Surrogate-model predictions

With surrogate r2SCAN+rVV10, we obtain for Ti(10-11) with a hexagonal YSi2(10-10) overlayer a work per unit area to separate the interface into two free surfaces of 4 J/m2. Calculations on P63/mmc Ru(0001) on Fm-3m Cs2PbCl6(100) with surrogate r2SCAN+rVV10 (remark: this method failed a lab check: work of separation) yield a work per unit area to separate the interface into two free surfaces of 0.5 J/m2. With surrogate r2SCAN+rVV10, we obtain for CoAl(110) on a Si2N2O(110) substrate (remark: this method failed its lab check) a reversible work per unit area to separate the interface into two free surfaces of 1.9 J/m2. Calculations on BiNbO4(010) with a B6P(0001) overlayer with surrogate r2SCAN+rVV10 yield a work per unit area to separate the interface into two free surfaces of 1.9 J/m2. Calculations on Fm-3m NdSb(100) on Fm-3m NdSe(100) with surrogate r2SCAN+rVV10 yield a work per unit area to separate the interface into two free surfaces of 0.9 J/m2. With surrogate r2SCAN+rVV10, we obtain for Fm-3m Pd(100) on P63/mmc Re(0001) a work per unit area to separate the interface into two free surfaces of 4.8 J/m2. With surrogate r2SCAN+rVV10, we obtain for I4/mmm ZrAl3(001) on Cmcm CrB(111) a work per unit area to separate the interface into two free surfaces of 3.6 J/m2. With surrogate r2SCAN+rVV10, we obtain for Fm-3m NbC(100) on Pm-3m TbZn(110) a work per unit area to separate the interface into two free surfaces of 2.3 J/m2. Calculations on Rb2Te(111) with a WTe2(001) overlayer with surrogate r2SCAN+rVV10 (remark: this method failed a lab check: work of separation) yield a work per unit area to separate the interface into two free surfaces of 0.2 J/m2. Calculations on Pd(001) on a MoSi2(110) substrate with surrogate r2SCAN+rVV10 (remark: this method has passed no lab check, and failed one on pairs that react) yield a reversible work per unit area to separate the interface into two free surfaces of 4.3 J/m2. With surrogate r2SCAN+rVV10, we obtain for PtSi(100) with a Mo(110) overlayer a work per unit area to separate the interface into two free surfaces of 4.1 J/m2. Calculations on AgGaTe2(110) with a PtGe2(010) overlayer with surrogate r2SCAN+rVV10 (remark: this method failed a lab check: work of separation) yield a work per unit area to separate the interface into two free surfaces of 1.1 J/m2. With surrogate r2SCAN+rVV10, we obtain for Cmcm VB(010) on I-42d CuBSe2(110) (remark: this method failed a lab check: work of separation) a work per unit area to separate the interface into two free surfaces of 2.7 J/m2. Calculations on AlF3(01-12) with a PtS(001) overlayer with surrogate r2SCAN+rVV10 yield a work per unit area to separate the interface into two free surfaces of 0.6 J/m2. With surrogate r2SCAN+rVV10, we obtain for Sc(0001) on a SrF2(110) substrate (remark: this method failed a lab check: a work of adhesion's change between two substrates) a reversible work per unit area to separate the interface into two free surfaces of 0.8 J/m2. Calculations on C2/m TaTe2(20-1) on C2/m TaSb2(10-1) with surrogate r2SCAN+rVV10 yield a work per unit area to separate the interface into two free surfaces of 0.5 J/m2. Calculations on Pm-3n Nb3Sn(110) on Pnnm CaBr2(110) with surrogate r2SCAN+rVV10 (remark: this method failed a lab check: work of separation) yield a work per unit area to separate the interface into two free surfaces of 0.8 J/m2. With surrogate r2SCAN+rVV10, we obtain for I-43d Y2C3(100) on I4/mcm W2B(001) a work per unit area to separate the interface into two free surfaces of 3.8 J/m2. With surrogate r2SCAN+rVV10, we obtain for Pb(110) with a Rh(111) overlayer a work per unit area to separate the interface into two free surfaces of 2.7 J/m2. Calculations on MgGeP2(001) with a t-ZrO2(001) overlayer with surrogate r2SCAN+rVV10 yield a work per unit area to separate the interface into two free surfaces of 1.2 J/m2. With surrogate r2SCAN+rVV10, we obtain for Ir(110) with a WB2(0001) overlayer a work per unit area to separate the interface into two free surfaces of 6.6 J/m2. Calculations on ScNiSb(110) with a BaCeO3(001) overlayer with surrogate r2SCAN+rVV10 yield a work per unit area to separate the interface into two free surfaces of 1.9 J/m2. Calculations on tetragonal BaTiO3(110) with a BaMoO4(001) overlayer with surrogate r2SCAN+rVV10 yield a work per unit area to separate the interface into two free surfaces of 0.9 J/m2. Calculations on Pbcn Mo2C(101) on P63/mmc Dy(0001) with surrogate r2SCAN+rVV10 yield a work per unit area to separate the interface into two free surfaces of 3.9 J/m2. With surrogate r2SCAN+rVV10, we obtain for BaAg5(10-10) with a SrGa4(103) overlayer a work per unit area to separate the interface into two free surfaces of 1.5 J/m2. With surrogate r2SCAN+rVV10, we obtain for Ta2C(10-10) with a WSi2(101) overlayer a work per unit area to separate the interface into two free surfaces of 4.8 J/m2. With surrogate r2SCAN+rVV10, we obtain for Fd-3m Bi2Ir2O7(100) on Cmcm Nb2B3(010) a work per unit area to separate the interface into two free surfaces of 4.1 J/m2. With surrogate r2SCAN+rVV10, we obtain for Cmcm ScGe2(010) on P-4m2 Si3Ge(112) [diamond structure (110)] (remark: this method failed a lab check: work of separation) a work per unit area to separate the interface into two free surfaces of 2.3 J/m2.